# Predictions of a model fitted to DFT for materials that may not exist (not simulated directly)

When the (10-13) trigonal strontium magnesium nitride SrMg2N2 surface (P-3m1, No. 164) (from the bulk band edges) is calculated with ML-HSE, the ionization energy is 3.3 eV. We ran ML-HSE on the (10-1) triclinic dimagnesium diborate surface (from the bulk band edges) and found that its ionization energy is 7.5 eV. When the (001) triclinic Be3(InO3)2 surface (P-1, No. 2) (from the bulk band edges) is calculated with ML-r²SCAN, the ionization energy is 6.7 eV. We ran ML-HSE on the (100) triclinic K2Mn(SO4)2·2H2O surface (P-1, No. 2) (from the bulk band edges) and found that its ionization energy is 6.7 eV. We ran ML-HSE on the (0001) surface of AgAsTeO6 (P-31c) (from the bulk band edges) and found that its ionization energy is 6.3 eV. We ran ML-HSE on the (111) surface of MnMoO4 (Cmm2) (from the bulk band edges) and found that its ionization energy is 6.7 eV. When the (012) surface of YCrSe3 (Pnma) (from the bulk band edges) is calculated with ML-r²SCAN, the ionization energy is 5.5 eV. We ran ML-r²SCAN on the (010) facet of monoclinic Yb2O3 (ytterbium sesquioxide) (C2/m, No. 12) (from the bulk band edges) and found that its ionization energy is 4.8 eV. We ran ML-HSE on the (110) triclinic La2As4O9 surface (P-1, No. 2) (from the bulk band edges) and found that its ionization energy is 6.4 eV. We ran ML-r²SCAN on the (100) monoclinic calcium aluminum hafnium nitride CaAlHfN3 surface (P2_1, No. 4) (from the bulk band edges) and found that its ionization energy is 3.6 eV. We ran ML-r²SCAN on the (011) facet of orthorhombic BaBi2Nb2O9 (BBN) (Cmc2_1, No. 36) (from the bulk band edges) and found that its ionization energy is 6.6 eV. We ran ML-HSE on the (010) orthorhombic ordered Rb0.5Na0.5Br surface (Cmcm, No. 63) (from the bulk band edges) and found that its ionization energy is 6.4 eV. We ran ML-HSE on the (100) monoclinic CaSi4O7 surface (C2/c, No. 15) (from the bulk band edges) and found that its ionization energy is 6.0 eV. We ran ML-r²SCAN on the (11-2) monoclinic lanthanum titanium hafnium oxide La2Ti2HfO9 surface (C2/m, No. 12) (from the bulk band edges) and found that its ionization energy is 6.4 eV. We ran ML-HSE on the (11-23) trigonal barium strontium osmium oxide Ba3SrOs2O9 surface (P-3m1, No. 164) (from the bulk band edges) and found that its ionization energy is 4.2 eV. We ran ML-HSE on the (213) tetragonal calcium cadmium selenide CaCdSe2 surface (I4_1/amd, No. 141) (from the bulk band edges) and found that its ionization energy is 5.3 eV.